Machine-learning estimates for known or invented materials.

When the (110) surface plane of orthorhombic strontium cobalt boride Sr2CoB10 (Pbam) is calculated with an ML model of the study of adsorption in HSE06+D4 (starting from r2SCAN+rVV10's structures), the adsorption energy of H by HSE06+D4 is -1.3 eV.